Machine-learning estimates for real and hypothetical materials:

ML-r2SCAN+rVV10 run on amorphous Ge84Ga16 (remark: a learned potential made the glass) finished: formation energy per atom = 0.16 eV per atom
ML-r2SCAN+rVV10 run on amorphous Zr79Ca21 oxide (remark: a learned potential made the glass) finished: formation energy per atom = -3.62 eV per atom